# Machine-learning estimates (not simulated directly)

We ran an ML model of the study of adsorption in HSE06+D4 (starting from r2SCAN's structures) on a (10-10)-oriented surface of Zr<sub>6</sub>Sc<sub>9</sub>Tl<sub>5</sub>N<sub>10</sub> [#194] and found that its adsorption energy of N by HSE06+D4 is -1.50 eV.

We ran ML-r²SCAN on a (001)-oriented surface of ScHfPd<sub>4</sub>Si<sub>2</sub> [#38] and found that its adsorption energy of H by r2SCAN is -0.58 eV.

When a (210)-oriented surface of ZrScSi [#62] is calculated with ML-RPBE, the adsorption energy of N by RPBE is -2.36 eV.

When a (331)-oriented surface of Ni<sub>7</sub>Ru [#225] is calculated with ML-r²SCAN, the adsorption energy of OH by r2SCAN is -0.73 eV.